Rough figures, taken from calculations and perturbed at random

When Ti on Mo's site next to a vacancy of S in 2H-MoS2 (space group P63/mmc) is calculated with approximate HSE06, the position of the 0/-1 level above the VBM is -0.08 eV. We ran approximate HSE06 on a complex of a Ga atom occupying an Al site and Zn on the Al site in α-Al2O3 and found that its transition level for +1/0 relative to the VBM is 0.62 eV. We ran approximate HSE06 on B on Ga's site next to C on N's site in wurtzite GaN (remark: B_Ga–C_N(+4) has rearranged away from the named sites; B_Ga–C_N(+3) has rearranged away from the named sites) and found that its +4/+3 charge-state transition energy above the VBM is 0.21 eV. When the C_O-C_O pair in monoclinic HfO2 is calculated with approximate HSE06 (remark: C_O–C_O(+6) may not be converged; C_O–C_O(+4) has rearranged away from the named sites; a level of C_O–C_O may be missing), the +6/+4 ionization level above the VBM is 1.77 eV. We ran approximate HSE06 on a complex of a missing Zn atom and a H interstitial in InGaZnO4 (space group P2/m) (an ordered alloy) (remark: the host may rearrange around v_Zn–H_i(+1)) and found that its transition level above valence band (+1/-1) is 0.31 eV. When a vacancy on the O sublattice next to the N-on-O substitution in bixbyite Y2O3 is calculated with approximate HSE06 (remark: N_O–v_O(+5) may not be converged), the position of the +5/+4 level above the VBM is 0.4 eV. We ran approximate HSE06 on substitutional C on the O sublattice paired with a F atom occupying an O site in α-quartz SiO2 (remark: C_O–F_O(+1) has rearranged away from the named sites; C_O–F_O(0) has rearranged away from the named sites) and found that its +1/0 charge-state transition energy above the VBM is 1.03 eV. When the Bi_Si-C_Si complex in silicon is calculated with approximate HSE06, the transition level for 0/-1 relative to the VBM is 1.04 eV. We ran approximate HSE06 on a Cl atom occupying an O site paired with a V_O vacancy in m-ZrO2 and found that its transition level above valence band (+3/+2) is 3.68 eV. We ran approximate HSE06 on Hf at a site normally held by Si paired with the P_Si substitutional defect at nearest-neighbour distance in beta-Si3N4 (remark: some electrons of Hf_Si–P_Si(-5) may be the host's own; Hf_Si–P_Si(-5) may not be converged) and found that its ε(-3/-5) referenced to the valence band edge is 5.23 eV.